These calculated values have been blurred a little, so none is exact.

Note that the approximate HSE06 transition level ε(1+/0) measured from the VBM for the (Al_Ga–Li_Zn) defect complex in InGaZnO4 (P2/m, ordered alloy phase) is about -0.27 eV.
Checked the approximate r2SCAN energy of the highest saddle point for an impurity jump for F migration by the vacancy mechanism in TiO2 (I41/amd, anatase, on O's site, paired with a vacancy of O, charge +3) (remark: The guest and the vacancy have formal charges of one sign, so they may repel, and be kept together only by the definition; The lowest form's or the saddle's largest moves, in the smaller cell and then in HSE06, add up to over 0.8 Å, so HSE06's value is less sure) and got 0.60 eV.
Approximate r2SCAN with hybrid band edges predicts the valence band offset (barrier for holes) for a LaN0.27O1.09/GaN gate stack (remark: a learned potential made the glass) to be about -1.08 eV.
System: vacancy-assisted diffusion of substitutional N on O sites in θ-Al2O3 (C2/m, 1+ charge state); functional: approximate r2SCAN; upper limit of the migration energy for three-dimensional diffusion: 3.71 eV.
Approximate r2SCAN+rVV10 with HSE06 band edges predicts the CBM of Ba5Sb4 relative to SiC2N4 for orthorhombic Ba5Sb4 (100)/cubic SiC2N4 (100) to be about -1.8 eV.
